# Predictions of a model fitted to DFT for possibly hypothetical materials (not calculations)

With ML-r2SCAN+U, we obtain for CaTiP4O12 in C2/c, monoclinic (temperature: 300 K) a lattice thermal conductivity (c) of 1.46 W/(m K).

With ML-r²SCAN, we obtain for Y3AsO3 in C2/m, monoclinic an electron Frohlich coupling of 2.47.